A machine-learned model estimated all of the following values to approximate the stated functional; they are not calculations or measurements. Some random noise has been added.

Note that the ML-estimated r2SCAN relaxed separation work for the CuPd(110)/delafossite-type PtCoO2(01-12) interface with H at a coverage of 0.38 ML (remark: not checked against measurements) is about 1.3 J/m2.
Within the ML-estimated r2SCAN+rVV10 approximation, the relaxed work of separation (cost per unit area of detaching the film, with the impurity on the more favourable face) for the CuAu(101)/WSi2(101) (molybdenum disilicide structure) interface with a sheet density of 1.1e15 F atoms per cm² (remark: this method has passed no lab check, and failed one on pairs that react) takes the value about 0.3 J/m2.
For reference, the ML-estimated r2SCAN relaxed film-substrate work of separation for the TiN(001)/Hf-ended aluminium diboride-type HfB2(0001) interface with H at a dose of 7.8e14 cm^-2 (remark: not checked against measurements) is 1.0 J/m2.
The ML-estimated r2SCAN data give the relaxed interfacial work of separation for the Pd(111)-on-wolframite-type ZnWO4(010) interface carrying Al impurities at 2.2e14 cm⁻² (remark: not checked against measurements) as 0.9 J/m².
We consider the Ru(0001)/baddeleyite-type ZrO2(-111) junction incorporating Cr at 0.86 monolayer coverage (remark: this method failed a lab check: a work of adhesion's change between two substrates), for which the ML-estimated r2SCAN+rVV10 work of separation is 2.8 J/m2.
When an overlayer of Ru(0001) on tugarinovite-type MoO2(100) with a sheet density of 9.7e14 F atoms per cm² at the buried interface (remark: not checked against measurements) is treated with ML-estimated r2SCAN, the film-substrate work of separation (including relaxation, with the impurity remaining on the surface where it is more stable) is about 0.85 J/m².
Turning to the Al3Sc(111)/TiSi(001) (FeB structure) stack with N at an areal density of 9.9 nm^-2 between the layers (remark: not checked against measurements), the ML-estimated r2SCAN relaxed work of separation (cost per unit area of detaching the film, with the impurity on the more favourable face) amounts to about 1.4 J/m2.
Property: relaxed separation work; system: Pb(111) on B-ended VB2(0001) (aluminium diboride structure) with 2.9e14 Cr atoms per square centimetre between them (remark: not checked against measurements); ML-estimated r2SCAN value: 1.4 J/m2.
In ML-estimated r2SCAN+rVV10, the relaxed interfacial work of separation associated with a layer of TiAl(101) on a substrate of fluorite-type NiSi2(111) with 9.0e14 B atoms per square centimetre sandwiched between them (remark: this method has passed no lab check, and failed one on pairs that react) is 2.7 J/m².
Question: For the interface between TiAl(101) and CaF2(111) (fluorite structure) containing 5.9e14 Mn atoms per square centimetre (remark: not checked against measurements), what is the relaxed separation energy per unit area in ML-estimated r2SCAN? Answer: about 0.7 J/m2.
In this work, the interfacial work of separation (both surfaces relaxed, impurity retained by the one that binds it more strongly) for a layer of Ag(001) on a substrate of scheelite-type HfGeO4(001) with O impurities at 7.7e14 cm⁻² sandwiched between them (remark: not checked against measurements) at the ML-estimated r2SCAN level is 0.3 J/m2.
In the case of a layer of Cu(111) on a substrate of ZrO2(101) (tetragonal zirconia structure) with O at 1.00 monolayer coverage sandwiched between them (remark: this method failed a lab check: a work of adhesion's change between two substrates), the work of separation from ML-estimated r2SCAN+rVV10 is 0.43 J/m².
